ULiI4Br2 (C2/m, No. 12) by ML-r2SCAN+rVV10 → heat of formation -1.20 eV/atom
CoY3Si5 (Cmcm, No. 63) by ML-r²SCAN → estimated band gap Eg 0.00 eV
amorphous La65Hf35 oxide by ML-r2SCAN+rVV10 (remark: a learned potential made the glass) → density ρ 7.26 g/cm³
GaP6Se6S5 (Cc) by ML-HSE06+D3 → static dielectric constant κ 7.7
Fm-3m LiI(100)/P3221 SiO2(01-11) stack, coincidence cell 3 by ML-r2SCAN+rVV10 with HSE06 band edges → valence band lineup (LiI measured from SiO2) 3.40 eV
Mo3V4Ti4 (C2/m, No. 12), neutral Vac(Mo) defect, Mo-rich by ML-r²SCAN → formation energy 2.88 eV
Li3SbO4 (P2/c) by ML-HSE06 → clamped-ion dielectric permittivity ε(∞) 3.19
Zr2SiSbTe2 (2L) by ML-r2SCAN+rVV10 (remark: this method failed a lab check) → work of separation W_sep 0.431 J m-2
Tl(0001)/KCl(110) (rock salt type) stack by ML-r2SCAN+rVV10 with HSE06 band edges → electron Schottky barrier 2.48 eV
CdZn4TaPr3O12 (P-1, No. 2) by ML-HSE06 (remark: 4f levels left out) → estimated band gap Eg 4.05 eV
AcCl3 (P63/m, No. 176) by ML-r2SCAN+rVV10 → heat of formation -2.87 eV/atom
GeNb2O7 (P1) by ML-r²SCAN → mh* 4.6 mₑ
VCuGeMoO8 (C2/m, No. 12) by ML-r2SCAN+U (remark: without LO-TO splitting) → highest Γ-point phonon frequency 877 cm-1
Nb4BTe5 (C2/m, No. 12), (20-3) surface by ML-r²SCAN → surface energy σ 0.20 J m-2
amorphous Si0.6Hf0.4Te1.71N0.19 on 4H-SiC by ML-r2SCAN with hybrid band edges (remark: a learned potential made the glass; this method failed a lab check) → conduction band offset (CBO, Si0.6Hf0.4Te1.71N0.19 relative to 4H-SiC) 0.56 eV
YTiTaO6 (P-31c), temperature: 300 by ML-r²SCAN → Tr(κL)/3 of the isotopically pure material at room temperature (BTE, r2SCAN functional) 5.1 W m⁻¹ K⁻¹